orthorhombic Ca₂LaZn₃ (Cmmm, orthorhombic) | ML-r²SCAN | bulk modulus K: 40.2 GPa